Surrogate-model predictions (not simulated directly)

At the ML-DFT (r2SCAN) level, As2OSe2 (space group P-1, triclinic) shows a sub-bandgap reflectance of 0.23.

According to ML-hybrid DFT (HSE06), Cd2Sn3O8 (space group P4_2/mnm, tetragonal) has a sub-bandgap reflectance of 0.10.

At the ML-PBEsol+U level, MgMoO4 (space group P-1, triclinic) shows a sub-bandgap reflectance of 0.08.

According to ML-hybrid DFT (HSE06), Sr2UF8 (space group C2/m) has a sub-bandgap reflectance of 0.045.

According to ML-hybrid DFT (HSE06), TlCrGeSeS3 (space group P-1) has a sub-bandgap reflectance of 0.20.

At the ML-hybrid DFT (HSE06) level, C12H22SrO14 (space group C2, monoclinic) shows a sub-bandgap reflectance of 0.045.

According to ML-r²SCAN+U and HSE06, SrCrP2O7 (space group P-1, triclinic) has a sub-bandgap reflectance of 0.062.

According to ML-r²SCAN and r²SCAN+rVV10, Nd4Sn3S7O3 (space group Ia-3) has a sub-bandgap reflectance of 0.20.